Surrogate-model predictions

Within ML-HSE06, Li on the Hf sublattice directly beside F on the O sublattice in monoclinic HfO2 in P21/c (remark: shallow levels aren't counted) is found to have a (+2/+1) level measured from the valence band maximum of 0.28 eV.
Sn on the C sublattice as a nearest neighbour of Be occupying one Si site in 3C-SiC was studied in ML-estimated HSE06 (remark: shallow levels aren't counted), where its E(0/-1) − E_VBM equals 1.65 eV.
One Fe atom in place of a host Al atom with an interstitial Fe atom as its nearest neighbour in α-Al2O3 was studied in ML-estimated HSE06 (remark: shallow levels aren't counted), where its +1/0 ionization level above the VBM equals 3.95 eV.